Formula	Functional	Remark	Estimated Tauc optical gap [eV]
amorphous As26P17Sb16Te41	ML-r²SCAN with HSE06's shift	a learned potential made the glass; this method failed a lab check	0.58
amorphous 70.1SiO2–15.6Li2O–14.3B2O3 (mol%)	ML-r²SCAN with HSE06's shift	a learned potential made the glass; this method failed a lab check	7.27